Rough figures, taken from calculations and perturbed at random.

The approximate DFT-r2SCAN functional places the rigid work of separation for the largely disordered Tl/a-HfSiO4 interface, with 2 interfacial O atoms per nm² (remark: a learned potential made the glass) at about 1.65 J m-2.
For the Zn3Ti/a-HfO2 interface (remark: a learned potential made the glass), the rigid work of separation at the approximate DFT-r2SCAN level of theory is about 1.48 J m-2.
The approximate DFT-r2SCAN rigid work of separation for the crystalline Mo3Os/a-HfO2 interface, with 4.5 interfacial O atoms per nm² (remark: a learned potential made the glass) is about 3.30 J m-2.
With exchange and correlation described by approximate DFT-r2SCAN, the rigid work of separation for the Al3Ta/a-HfO2 interface (remark: a learned potential made the glass) is about 1.6 J m-2.
Going by approximate r2SCAN+rVV10, the unrelaxed W_sep for Cr(110)/1L-WS2 should be about 1.6 J m-2.
This section concerns crystalline AlMo on amorphous Al2O3 with 2 O/nm² between them (remark: a learned potential made the glass), whose rigid work of separation in approximate DFT-r2SCAN is about 1.76 J m-2.
We report the approximate r2SCAN+rVV10 unrelaxed W_sep for Au(100)/1L-BiOI as 0.7 J m-2.
Checked the approximate DFT-r2SCAN rigid work of separation for the IrZr/a-HfO2 interface (remark: a learned potential made the glass) and got about 3.32 J m-2.
System: the crystalline HfAlN2/a-HfO2 interface, with 2 interfacial O atoms per nm² (remark: a learned potential made the glass); functional: approximate DFT-r2SCAN; rigid work of separation: about 4.12 J m-2.
For a system consisting of Ni(111)/1L-MoSSe (Se side down), the approximate r2SCAN+rVV10 unrelaxed W_sep is 0.82 J m-2.
With the approximate DFT-r2SCAN functional, the rigid work of separation for crystalline Pt3Ti on amorphous ZrO2 with 4.5 O/nm² between them (remark: a learned potential made the glass) works out to 3.93 J m-2.
In approximate DFT-r2SCAN, the rigid work of separation associated with the crystalline W3VC4/a-Al2O3 interface, with 2 interfacial O atoms per nm² (remark: a learned potential made the glass) is 2.1 J m-2.
Checked the approximate DFT-r2SCAN rigid work of separation for the crystalline V3Pt/a-ZrO2 interface, with 7 interfacial O atoms per nm² (remark: a learned potential made the glass) and got 2.37 J m-2.
